{"formula": "ordered Cs₀.₇₅Li₀.₂₅F", "sg": "C2/m", "case": "300 K", "xc": "ML-r²SCAN", "isotopically pure lattice thermal conductivity [W/m-K]": 0.70}
{"formula": "In4Cu2Fe3O8Se2", "sg": "I4/mmm", "xc": "ML-r²SCAN", "elastic shear modulus [GPa]": 45.6}